Surrogate-model predictions

Formula	System	Method	Association energy (energy released on pairing) for neutral pair from neutral constituents [eV]
2H-tungsten(IV) selenide	C_W-N_i complex	surrogate HSE	2.31